Task: estimate the ML-r²SCAN+rVV10 with HSE06 band edges result for the Td-WTe$_{2}$/single-layer MoSi$_{2}$N$_{4}$ junction (remark: this method failed a lab check).
Answer: Schottky barrier to the conduction band 0.9 eV

Task: estimate the ML-r²SCAN+rVV10 with HSE06 band edges result for the Au(111)/single-layer SnSe junction (remark: this method failed a lab check).
Answer: Schottky barrier to the conduction band 1.0 eV

Q: What does ML-r²SCAN+rVV10 with HSE06 band edges give for monolayer BiOCl on Pd(100) (remark: this method failed a lab check)?
A: The Schottky barrier to the conduction band is 0.0 eV.

Q: What does ML-r²SCAN+rVV10 with HSE06 band edges give for the MoSi$_{2}$(110)/single-layer SnS$_{2}$ junction (remark: this method failed a lab check)?
A: The Schottky barrier to the conduction band is 0.3 eV.

Task: estimate the ML-r²SCAN+rVV10 with HSE06 band edges result for the Au(100)/single-layer MoTe$_{2}$ junction (remark: this method failed a lab check).
Answer: Schottky barrier to the conduction band 0.7 eV

Task: estimate the ML-r²SCAN+rVV10 with HSE06 band edges result for the Fe(110)/single-layer Bi$_{2}$Te$_{3}$ junction (remark: this method failed a lab check).
Answer: Schottky barrier to the conduction band -0.7 eV

Task: estimate the ML-r²SCAN+rVV10 with HSE06 band edges result for the ZrTe$_{2}$/single-layer MoSi$_{2}$N$_{4}$ junction (remark: this method failed a lab check).
Answer: Schottky barrier to the conduction band 1.4 eV

Q: What does ML-r²SCAN+rVV10 with HSE06 band edges give for the Pt(110)/single-layer WSe$_{2}$ junction (remark: this method failed a lab check)?
A: The Schottky barrier to the conduction band is 1.0 eV.

Task: estimate the ML-r²SCAN+rVV10 with HSE06 band edges result for monolayer arsenene on Cd(10-10) (remark: this method failed a lab check).
Answer: Schottky barrier to the conduction band 0.6 eV

Task: estimate the ML-r²SCAN+rVV10 with HSE06 band edges result for monolayer GeSe on CoSi2(111) (remark: this method failed a lab check).
Answer: Schottky barrier to the conduction band 1.2 eV

Q: What does ML-r²SCAN+rVV10 with HSE06 band edges give for the Re(10$\bar{1}$0)/single-layer WSi$_{2}$N$_{4}$ junction (remark: this method failed a lab check)?
A: The Schottky barrier to the conduction band is 0.8 eV.

Q: What does ML-r²SCAN+rVV10 with HSE06 band edges give for the Ni(111)/single-layer MoTe$_{2}$ junction (remark: this method failed a lab check)?
A: The Schottky barrier to the conduction band is 0.7 eV.